## R-3m B(10-11) on P-4m2 AlInP2(100) [zincblende (110)]
ML-r²SCAN+rVV10 with HSE06 band edges results
barrier height for electrons going from AlInP2 to B: 0.69 eV

## Cmce BaB2Se6(001)/P63/mmc WSe2(0001)
ML-r²SCAN+rVV10 with HSE06 band edges results
barrier height for electrons going from WSe2 to BaB2Se6: 0.27 eV